Estimated by a model fitted to DFT

| Compound | Symmetry | Case | Functional | Result |
|---|---|---|---|---|
| m-zirconium dioxide | - | complex of a tantalum-for-zirconium substitution and a tungsten-for-zirconium substitution | ML-hybrid DFT (HSE06) | Eb (Ta_Zr (q = +1) + W_Zr (q = +1) ⇌ (Ta_Zr-W_Zr) (q = +2), isolated defects minus complex) -0.08 eV |
| theta-Al2O3 | C2/m | N on O's site next to interstitial Cu | estimated hybrid DFT (HSE06) | Eb (N_O (q = 0) + Cu_i (q = +2) ⇌ (N_O-Cu_i) (q = +2), isolated defects minus complex) 0.84 eV |
| periclase (magnesium oxide) | - | complex of an arsenic-for-oxygen substitution and a nitrogen-for-oxygen substitution | estimated hybrid DFT (HSE06) | Eb (Fermi level in the middle of the gap, isolated defects minus complex) 0.27 eV |
| low quartz (silica) | - | complex of a silicon vacancy and an interstitial potassium atom | ML-predicted hybrid DFT (HSE06) | Eb (V_Si (q = -1) + K_i (q = +1) ⇌ (V_Si-K_i) (q = 0), isolated defects minus complex) 3.41 eV |
| o-hafnia | Pca21, #29 | complex of a silver-for-hafnium substitution and a silicon-for-oxygen substitution | surrogate hybrid DFT (HSE06) | Eb (neutral defects, isolated defects minus complex) 7.41 eV |
| monoclinic HZO | Pc, #7 | complex of a tungsten-for-zirconium substitution and a zinc-for-hafnium substitution, an ordered alloy | estimated hybrid DFT (HSE06) | Eb (neutral defects, isolated defects minus complex) 5.5 eV |
| monoclinic IGZO | P2/m, #10 | complex of a phosphorus-for-oxygen substitution and an indium vacancy, an ordered alloy | ML-hybrid DFT (HSE06) | Eb (P_O (q = +3) + V_In (q = -1) ⇌ (P_O-V_In) (q = +2), isolated defects minus complex) 6.28 eV |
| 2H-tungsten diselenide | - | complex of an indium-for-tungsten substitution and an oxygen-for-selenium substitution | ML-predicted hybrid DFT (HSE06) | Eb (In_W (q = -1) + O_Se (q = 0) ⇌ (In_W-O_Se) (q = -1), isolated defects minus complex) 0.44 eV |
| cubic scandia | - | complex of a tin-for-scandium substitution and an interstitial iron atom | ML-hybrid DFT (HSE06) | Eb (Sn_Sc (q = +1) + Fe_i (q = +1) ⇌ (Sn_Sc-Fe_i) (q = +2), isolated defects minus complex) -0.2 eV |
| β-silicon nitride | P63/m, #176 | complex of a barium-for-silicon substitution and a beryllium-for-silicon substitution | ML-predicted hybrid DFT (HSE06) | Eb (Ba_Si (q = +1) + Be_Si (q = -1) ⇌ (Ba_Si-Be_Si) (q = 0), isolated defects minus complex) 2.52 eV |
| C | Fd-3m | S on C's site next to Se on C's site | ML-hybrid DFT (HSE06) | Eb (S_C (q = +1) + Se_C (q = 0) ⇌ (S_C-Se_C) (q = +1), isolated defects minus complex) 1.48 eV |
| 4H-silicon carbide | P63mc, #186 | complex of a boron-for-silicon substitution and a bismuth-for-silicon substitution | ML-estimated hybrid DFT (HSE06) | Eb (neutral defects, isolated defects minus complex) 3.06 eV |
| h-boron nitride | P63/mmc, #194 | complex of an arsenic-for-nitrogen substitution and a carbon-for-nitrogen substitution | ML-hybrid DFT (HSE06) | Eb (As_N (q = 0) + C_N (q = 0) ⇌ (As_N-C_N) (q = 0), isolated defects minus complex) 0.54 eV |
| cubic yttria | - | complex of a scandium-for-yttrium substitution and a selenium-for-oxygen substitution | surrogate hybrid DFT (HSE06) | Eb (Sc_Y (q = 0) + Se_O (q = +2) ⇌ (Sc_Y-Se_O) (q = +2), isolated defects minus complex) 0.74 eV |
| tetragonal rutile tin dioxide | - | complex of an arsenic-for-oxygen substitution and a zirconium-for-tin substitution | ML-estimated hybrid DFT (HSE06) | Eb (As_O (q = +1) + Zr_Sn (q = 0) ⇌ (As_O-Zr_Sn) (q = +1), isolated defects minus complex) 0.28 eV |
| hexagonal lanthana | P-3m1, #164 | complex of a zinc-for-lanthanum substitution and an oxygen vacancy | ML-hybrid DFT (HSE06) | Eb (Zn_La (q = -2) + V_O (q = 0) ⇌ (Zn_La-V_O) (q = -2), isolated defects minus complex) 0.85 eV |